Rough figures, taken from calculations and perturbed at random

{"formula": "alpha-Al2O3", "sg": "R-3c", "case": "Cl–O defect pair (Cl_O–O_i)", "xc": "approximate DFT-HSE06", "binding energy of the complex ((Cl_O-O_i)^{•} formed from Cl_O^{•} + O_i^{×}, energy released on pairing) [eV]": 0.53}
{"formula": "BN", "sg": "F-43m", "case": "O–H defect pair (O_N–H_i)", "xc": "approximate DFT-HSE06", "binding energy of the complex (Fermi energy at the conduction band edge, energy released on pairing) [eV]": 2.01}